A fitted model's guesses.

Cd0.25Mg0.75S/Si0.71875Ge0.28125 on InAs(110) was studied in ML-HSE06+SOC (remark: this method failed a lab check), where its valence band discontinuity ΔEv (positive if higher in Cd0.25Mg0.75S) equals -2.0 eV. orthorhombic Sc5MgIn4 [Pmmm, no. 47] was studied in ML-r2SCAN, where its bulk modulus B0 equals 67 GPa.